Estimates for ideal, clean interfaces

[ML-estimated r2SCAN+rVV10] Fm-3m Ag (111)/Pnma LaFeO3 (100) (remark: this method failed a lab check: work of separation): work of interfacial separation = 0.9 J m⁻²